ML-r²SCAN+rVV10 with HSE06 band edges predicts that the BiOBr monolayer/NiSi2(111) interface (remark: this method failed a lab check) has an electron barrier of -0.22 eV.
ML-r²SCAN+rVV10 with HSE06 band edges predicts that In(101) on NaCl(001) (rock salt structure) has an electron barrier of 2.71 eV.